Estimates from a network trained on simulations for known or invented materials (not first-principles results)

At the ML-DFT (r2SCAN) level, the neutral Va_Y defect in NiYGe3 (space group Cmmm) (Y-rich) shows an E_form of 4.14 eV.
At the ML-DFT (r2SCAN) level, the neutral Va_Rh defect in Rh4FeCoSe8 (space group F-43m) (Rh-rich) shows an E_form of 1.95 eV.